Properties predicted by machine learning for known or invented materials (not first-principles results).

According to ML-r2SCAN+U, TiZn2In2GeF12 [Pm, no. 6] has an effective mass of holes of 3.3 mₑ.

According to ML-r2SCAN+rVV10 with HSE06 band edges, CuZn(110) on CeO2(110) (fluorite structure) has a Schottky barrier to the conduction band of 0.89 eV.

At the ML-r2SCAN+rVV10 level, Cs17H2Br3Cl3F9 [P-1] shows a conduction-band effective mass of 0.78 mₑ.

At the ML-DFT (r2SCAN) level, GaAlTe3 [Cmc21, no. 36] shows an electronic dielectric permittivity εel (r2SCAN meta-GGA) of 9.0.

At the ML-r2SCAN+rVV10 level, scandium trialuminide (111)/niobium disilicide (0001) (remark: this method failed a lab check) shows a work of separation W_sep of 3.11 J/m².

At the ML-r2SCAN with HSE06's shift level, amorphous Te60P22Se18 (remark: a learned potential made the glass; this method failed a lab check) shows a predicted Tauc band gap of 0.66 eV.

At the ML-DFT (r2SCAN) level, SmHfNi4SnGe2 [I4mm, no. 107] shows a shear modulus G of 57 GPa.

At the ML-GW (G0W0@r2SCAN) level, Cs7LiBi2Sb [P21/m, no. 11] shows a predicted bandgap of 0.81 eV.